# Surrogate-model predictions for possibly hypothetical materials

Calculations on Si on P's site in BaP10 (Cmc21) (in the growth that favours it most) with ML-r2SCAN with HSE06 band edges (remark: further charges may be stable) yield a formation energy for EF in the middle of the band gap of 1.2 eV.